Surrogate-model predictions

[ML-estimated HSE06] m-HfO2, complex of a native oxygen interstitial and hafnium on the oxygen site (remark: shallow levels aren't counted): (0/2+) thermodynamic transition level above the valence band edge = 3.75 eV
[ML-HSE06] GaN, complex of a native nitrogen interstitial and an interstitial lithium atom (remark: shallow levels aren't counted): (1+/2+) thermodynamic transition level above the valence band edge = 1.11 eV